ML estimates.

Compound, Space group, Case, Method, Median group velocity of heat-carrying phonons [km s⁻¹]
CoTl₂SiO₄, #36, temperature: 300 K, ML-r2SCAN+U, 1.3
TiSc₂O₅, #15, temperature: 300 K, ML-r²SCAN, 4.1
Rh₁₆Fe₃GaLiNa₃O₃₂, #148, temperature: 300 K, ML-r²SCAN, 3.2
Li₅NI₂, #71, temperature: 300 K, ML-r²SCAN, 2.0
Cu₃Ga₆Mg₆La₃As₈P₆, #2, temperature: 300 K, ML-r²SCAN, 2.4
MgSi₂Bi₄Te₇Se₃, #6, temperature: 300 K, ML-r2SCAN+rVV10, 1.3
Ag2HgSnTe3S, Cm, at 300 K, ML-r2SCAN+rVV10, 1.22
RhZnKF₆, #163, temperature: 300 K, ML-r²SCAN, 2.0